Estimates, from a fitted model

Columns: ML-estimated total thermal conductivity [W/(cm K)]; ML-estimated polycrystalline shear modulus [gigapascals]; ML-estimated incompressibility [GPa]
Al₀.₉₀₁₈Ga₀.₁₀₀₂Cr₀.₀₀₃HO₂: 0.069 110 142
monoclinic Ni1 O4 Sm2 (space group C2/m): 0.0296 73 148
As12 Ce1 Co4: 0.054 80 119
orthorhombic Sb1 Se3 Yb1 (space group Pnma): 0.0074 19 44.6
Ca1 H2 S2: 0.071 12 20.8
V4Ag3S8: 0.0107 33 82
In4Na3S14Sb3Zn2: 0.0084 15 31.0
P0.8As0.2: 0.110 23 29.9
Al9 H8 O1: 0.070 29 47.0
Ge0.986Hf0.014S1.73Se0.27: 0.0220 12 18.8
H4 Li2 Mg1 O10 Se2: 0.0165 27 41.2
B3 Ca4 Er1 S10: 0.0138 24 49.3
rhombohedral Ca1 Na4 P2 (space group R-3m): 0.0253 22 34.0
Mg2Ge0.87Si0.13: 0.0408 47 54
Ta0.15Ti0.85B2: 0.81 260 256
Lu1 Ni2 O6 Ru1: 0.0401 74 171
TiWO4: 0.0393 100 220
Ag2 Sb3 Sc1 Sr2: 0.0451 28 51
Bi1 Ga1 K1: 0.0182 13 25.7
Ga1 Ge1 Te3: 0.0104 16 35.1
Ag4 Ge7 Te16: 0.0069 14 32.4
Ba1 Nb2 O7 Y1: 0.0149 63 114
K₁.₉₆Tl₀.₀₄PtSe₂: 0.0134 15 33.4
F6 Ni2 Sr1: 0.0320 32 76
Ba2 Fe1 In7 Se6 Te8: 0.0054 14 29.2
As2 B1 Cs3: 0.0086 5.8 13.7
Na8Sr3Lu2Cr3O19: 0.0156 30 59
HAlGe3O8: 0.0372 49 89
Bi1 Br2 Cu1 I1: 0.00474 9 20.1
K1 Te1 Tl1: 0.0062 8 16.2
Cs2 F6 Li1 Y1: 0.0111 18 34.9
B3 Cd4 Er1 O10: 0.0224 39 124